Surrogate-model predictions

According to ML-predicted r2SCAN+rVV10, a film of Cr<sub>2</sub>AlC (0001) on V<sub>3</sub>B<sub>2</sub> (110) has an ideal work of separation (W<sub>sep</sub>) of 5.76 J/m^2.
At the ML-predicted r2SCAN+rVV10 level, Co (0001) on a MgSiN<sub>2</sub> (100) substrate (remark: this method failed its lab check) shows a separation work of 2.37 J/m^2.
At the ML-predicted r2SCAN+rVV10 level, P-3m1 Ba3MgNb2O9(01-11) on Fm-3m BaO(100) shows an ideal work of separation (W<sub>sep</sub>) of 2.7 J/m^2.
At the ML-predicted r2SCAN+rVV10 level, CuZn(110) on B-ended MgB2(0001) (aluminium diboride structure) (remark: this method has passed no lab check, and failed one on pairs that react) shows a separation work of 3.51 J/m^2.
According to ML-predicted r2SCAN+rVV10, a film of Fe<sub>3</sub>Al<sub>2</sub>Si<sub>4</sub> (010) on Cu<sub>2</sub>SiS<sub>3</sub> (010) (remark: this method failed a lab check: work of separation) has an ideal work of separation (W<sub>sep</sub>) of 1.88 J/m^2.
At the ML-predicted r2SCAN+rVV10 level, AgMg(110) on CaTiO3(001) (orthorhombic perovskite structure) (remark: this method failed a lab check: a work of adhesion's change between two substrates) shows a separation work of 1.09 J/m^2.
At the ML-predicted r2SCAN+rVV10 level, Pb(111) on V-ended V3Si(111) (A15 structure) (remark: this method has passed no lab check, and failed one on pairs that react) shows a separation work of 2.35 J/m^2.
According to ML-predicted r2SCAN+rVV10, Ca (111) on a baddeleyite-structured HfO<sub>2</sub> (111) substrate (remark: this method failed a lab check: a work of adhesion's change between two substrates) has a separation work of 1.28 J/m^2.
According to ML-predicted r2SCAN+rVV10, Ti (0001) on a HfSi<sub>2</sub> (101) substrate (remark: this method has passed no lab check, and failed one on pairs that react) has a separation work of 4.34 J/m^2.
At the ML-predicted r2SCAN+rVV10 level, a film of V (100) on V<sub>3</sub>B<sub>4</sub> (112) shows an ideal work of separation (W<sub>sep</sub>) of 4.71 J/m^2.
At the ML-predicted r2SCAN+rVV10 level, Fd-3m LuIr2(100) on Fm-3m ZrB12(100) shows an ideal work of separation (W<sub>sep</sub>) of 4.87 J/m^2.
According to ML-predicted r2SCAN+rVV10, a film of PdS<sub>2</sub> (001) on GaP (100) has an ideal work of separation (W<sub>sep</sub>) of 0.48 J/m^2.
According to ML-predicted r2SCAN+rVV10, Pnma NiGe(101) on Pnma Sb2Se3(101) (remark: this method failed a lab check: work of separation) has an ideal work of separation (W<sub>sep</sub>) of 1.2 J/m^2.
According to ML-predicted r2SCAN+rVV10, Pm-3m PaIr3(111) on Fm-3m Au(111) has an ideal work of separation (W<sub>sep</sub>) of 3.3 J/m^2.
According to ML-predicted r2SCAN+rVV10, a film of BaSe<sub>3</sub> (001) on MgS (100) has an ideal work of separation (W<sub>sep</sub>) of 0.26 J/m^2.
According to ML-predicted r2SCAN+rVV10, a film of SrSn<sub>2</sub>As<sub>2</sub> (0001) on TiTe<sub>2</sub> (0001) has an ideal work of separation (W<sub>sep</sub>) of 0.37 J/m^2.